C on the Sb site in ordered GaSb0.5As0.5 in I-42d, tetragonal was studied in ML-r²SCAN+rVV10 with HSE06 band edges (remark: further charges may be stable), where its acceptor level (0/-) above Ev equals 0.02 eV. Within ML-DFT-HSE06, spinel Rh2CdO4 is found to have an ε_inf of 5.91.